Estimated by a model fitted to DFT

According to ML-estimated r2SCAN+rVV10, Pm-3m LaZn(110) on Cmcm ScGe(001) has a work of separation of 1.93 J/m².
At the ML-estimated r2SCAN+rVV10 level, Fm-3m MnS(100) on Fd-3m Gd2Sn2O7(110) shows a work of separation of 0.99 J/m².
According to ML-estimated r2SCAN+rVV10, HoTl(110) (Pm-3m) on TaNi$_2$(001) (I4/mmm) has a work of separation of 3.38 J/m².
At the ML-estimated r2SCAN+rVV10 level, Os(0001) (P6$_3$/mmc) on HfO$_2$(101) (P4$_2$/nmc) (remark: this method failed a lab check: work of separation) shows a work of separation of 1.63 J/m².
At the ML-estimated r2SCAN+rVV10 level, Si(100) (Fd-3m) on Tb$_2$O$_2$Te(101) (I4/mmm) shows a work of separation of 1.38 J/m².
At the ML-estimated r2SCAN+rVV10 level, Pd$_3$S(111) (Cmcm) on Ti$_3$Al(10-10) (P6$_3$/mmc) shows a work of separation of 4.15 J/m².
At the ML-estimated r2SCAN+rVV10 level, SrSe(100) (Fm-3m) on YF$_3$(010) (Pnma) shows a work of separation of 0.49 J/m².
At the ML-estimated r2SCAN+rVV10 level, TaN(11-20) (P-6m2) on LaSe(100) (Fm-3m) shows a work of separation of 2.11 J/m².
At the ML-estimated r2SCAN+rVV10 level, CoF$_2$(100) (P4$_2$/mnm) on BiGaO$_3$(001) (Pcca) shows a work of separation of 0.83 J/m².
According to ML-estimated r2SCAN+rVV10, LaS(100) (Fm-3m) on Cu$_2$CdGeTe$_4$(001) (I-42m) (remark: this method failed a lab check: work of separation) has a work of separation of 1.25 J/m².
According to ML-estimated r2SCAN+rVV10, Ca(111) (Fm-3m) on Mo(111) (Im-3m) has a work of separation of 2.36 J/m².
At the ML-estimated r2SCAN+rVV10 level, Pm-3m ScPd3(111) on Pm-3m CoGa(110) shows a work of separation of 3.33 J/m².
According to ML-estimated r2SCAN+rVV10, monoclinic Ni₃Sn₄ (201̄)/orthorhombic Ag₂BaSnSe₄ (010) (remark: this method failed a lab check: work of separation) has a work of separation of 0.89 J/m².
According to ML-estimated r2SCAN+rVV10, ZrPtGe(001) (Pnma) on Pd$_{20}$Te$_7$(11-20) (R-3) has a work of separation of 2.92 J/m².
At the ML-estimated r2SCAN+rVV10 level, CsPbBr$_3$(100) (Pm-3m) on Li$_3$NbO$_4$(100) (I-43m) shows a work of separation of 0.44 J/m².
According to ML-estimated r2SCAN+rVV10, P63/mmc Ti2AlN(10-10) on Pnnm CaBr2(100) (remark: this method failed a lab check: work of separation) has a work of separation of 0.45 J/m².
According to ML-estimated r2SCAN+rVV10, ZrB$_{12}$(110) (Fm-3m) on YH$_2$(110) (Fm-3m) has a work of separation of 3.3 J/m².
According to ML-estimated r2SCAN+rVV10, Ni$_3$N(11-21) (P6$_3$22) on CuSe$_2$(010) (Pnnm) has a work of separation of 1.88 J/m².
At the ML-estimated r2SCAN+rVV10 level, I4/mcm Hf2Si(211) on R3m InSe(0001) (remark: this method failed a lab check: work of separation) shows a work of separation of 1.29 J/m².
At the ML-estimated r2SCAN+rVV10 level, Cd(10-10) (P6$_3$/mmc) on InBO$_3$(10-11) (R-3c) (remark: this method failed a lab check: work of separation) shows a work of separation of 0.89 J/m².
According to ML-estimated r2SCAN+rVV10, Pt$_3$Si(11-1) (C2/m) on Na$_3$P(10-10) (P6$_3$/mmc) (remark: this method failed a lab check: work of separation) has a work of separation of 1.61 J/m².
At the ML-estimated r2SCAN+rVV10 level, NbB$_2$(11-20) (P6/mmm) on MnTiO$_3$(01-12) (R-3) (remark: this method failed a lab check: work of separation) shows a work of separation of 1.88 J/m².
At the ML-estimated r2SCAN+rVV10 level, HfGe$_2$(010) (Cmcm) on BaTiF$_6$(01-12) (R-3m) (remark: this method failed a lab check: work of separation) shows a work of separation of 0.81 J/m².
According to ML-estimated r2SCAN+rVV10, Na$_2$Te(110) (Fm-3m) on Sr$_2$SnS$_4$(100) (Ama2) has a work of separation of 0.41 J/m².
At the ML-estimated r2SCAN+rVV10 level, NaN$_3$(01-12) (R-3m) on AlP(100) (F-43m) shows a work of separation of 0.63 J/m².
According to ML-estimated r2SCAN+rVV10, Pt$_2$Te$_3$(0001) (R-3m) on Sc$_2$O$_2$S(0001) (P6$_3$/mmc) (remark: this method failed a lab check: work of separation) has a work of separation of 0.27 J/m².
At the ML-estimated r2SCAN+rVV10 level, TiSi$_2$(111) (Fddd) on V$_3$Ge(100) (Pm-3n) shows a work of separation of 3.88 J/m².
At the ML-estimated r2SCAN+rVV10 level, AgAlS$_2$(103) (I-42d) on CrN(100) (Fm-3m) shows a work of separation of 0.85 J/m².
According to ML-estimated r2SCAN+rVV10, Pt$_2$Si$_3$(10-10) (P6$_3$/mmc) on YP(100) (Fm-3m) has a work of separation of 1.42 J/m².
According to ML-estimated r2SCAN+rVV10, V$_6$Si$_5$(110) (Ibam) on CoSn$_2$(110) (I4/mcm) has a work of separation of 2.61 J/m².
At the ML-estimated r2SCAN+rVV10 level, Zr$_5$Te$_6$(11-20) (P-3m1) on MgI$_2$(0001) (P-3m1) (remark: this method failed a lab check: work of separation) shows a work of separation of 0.26 J/m².
At the ML-estimated r2SCAN+rVV10 level, F-43m BeSe(110) on R3m KNO3(11-20) shows a work of separation of 0.49 J/m².